Machine-learning estimates for materials that may not exist.

ML-DFT (r2SCAN) gives monoclinic Mn8NbZr3 [Cm] an absorption cross section per unit volume of a small sphere in water from 400 to 700 nm of 12.7 μm²/μm³.